Estimates for ideal, clean interfaces

crystal; functional; remark; work of separation [J/m^2]
Rb₂HgO₂(101) on top of DyCl₃(001); surrogate r2SCAN+rVV10; -; 0.27
PdAs₂(100) on top of Ni₃P(100); surrogate r2SCAN+rVV10; -; 2.48
Pnma Ni2Ge(001) on I41/a SrWO4(001); surrogate r2SCAN+rVV10; this method failed a lab check: work of separation; 1.01
Si₂N₂O(110) on top of cubic C(110); surrogate r2SCAN+rVV10; -; 2.15
Pm-3m ScRh3(110) on P63/mmc Sr(0001); surrogate r2SCAN+rVV10; -; 2.81
P6/mmm HfB2(0001) on P42/nmc Nb4O5(100); surrogate r2SCAN+rVV10; -; 3.99
Ge(111) on top of Rb₂PtCl₆(111); surrogate r2SCAN+rVV10; -; 0.55
NbRu(101) on top of MgAg(100); surrogate r2SCAN+rVV10; -; 2.66
MgBr₂(0001) on top of BP(111)B; surrogate r2SCAN+rVV10; -; 0.21
Al-terminated Ti₃AlC₂(0001)/Au(001) interface; surrogate r2SCAN+rVV10; this method has passed no lab check, and failed one on pairs that react; 3.15
NiAl(111) on top of NiGe(101); surrogate r2SCAN+rVV10; -; 3.33
Pm-3m CoAl(110) on P63/mmc NiSb(0001); surrogate r2SCAN+rVV10; -; 3.43
Fm-3m Co2MnSn(100) on R3m BaTiO3(11-20); surrogate r2SCAN+rVV10; this method failed a lab check: work of separation; 1.7
ScB₂(112̄0) on top of PaAs₂(001); surrogate r2SCAN+rVV10; -; 1.9
Pm-3m NbO(100) on Pm-3m PdCu3(100); surrogate r2SCAN+rVV10; -; 3.51
ScAl₃(100) on top of Bi₂O₂Se(103); surrogate r2SCAN+rVV10; this method failed a lab check: work of separation; 2.03
Ibam Ba2ZnSb2(010) on Pnnm FeAs2(010); surrogate r2SCAN+rVV10; -; 0.62
CdSnAs₂(100) on top of CuAlTe₂(001); surrogate r2SCAN+rVV10; -; 1.49
NiB(111) on top of Li₂Te(111); surrogate r2SCAN+rVV10; this method failed a lab check: work of separation; 0.65
Fm-3m TaN(100) on P21/c Ba2Bi2O5(100); surrogate r2SCAN+rVV10; this method failed a lab check: work of separation; 1.36
Ti₂GaN(0001) on top of Ag₃Sn(001); surrogate r2SCAN+rVV10; -; 3.22
Ir(100) on top of SrRuO₃(100); surrogate r2SCAN+rVV10; -; 2.71
YIr₂(111) on top of Pt₂Te₃(0001); surrogate r2SCAN+rVV10; -; 2.04
Pa-3 PdSb2(111) on Pm-3m MgAu(111); surrogate r2SCAN+rVV10; -; 2.49
Mo₃Ge(111) on top of Si(111); surrogate r2SCAN+rVV10; this method failed a lab check: work of separation; 4.2
Fe(110) on top of TiIr₃(111); surrogate r2SCAN+rVV10; -; 5.15
LaTe(100) on top of Pt₃Ge₂(100); surrogate r2SCAN+rVV10; -; 2.25
AlPO₄(101̄2)/Hf(0001) interface; surrogate r2SCAN+rVV10; this method failed a lab check: a work of adhesion's change between two substrates; 1.92
Na₂Se(111) on top of KHoS₂(0001); surrogate r2SCAN+rVV10; -; 0.54
V₂GaC(0001) on top of MgBe₂N₂(0001); surrogate r2SCAN+rVV10; this method failed a lab check: work of separation; 3.92
Im-3m Mo(110) on I-42d ZnCN2(110); surrogate r2SCAN+rVV10; this method failed a lab check: work of separation; 1.54
P4/nmm BaHI(001) on P63/mmc InSe(0001); surrogate r2SCAN+rVV10; -; 0.18